# Values estimated by a neural network for materials that may not exist (not calculations)

When ScAlTeO6 (space group P-31c) is calculated with ML-r²SCAN, the ε∞ (r2SCAN) is 3.82. When GdBiFe₂O₆ (space group No. 6) is calculated with ML-r²SCAN, the high-frequency relative permittivity is 6.54. When InAs2O6 (space group P63) is calculated with ML-r²SCAN, the ε∞ (r2SCAN) is 3.41. When ZnGe₃Se₄ (space group No. 160) is calculated with ML-r²SCAN, the ε∞ (r2SCAN) is 15.8.